# Values estimated by a neural network

| formula | symmetry | method | plasma energy ħω_p [eV] |
|---|---|---|---|
| YCu8Ag3 | R3m | ML-r2SCAN meta-GGA | 4.30 |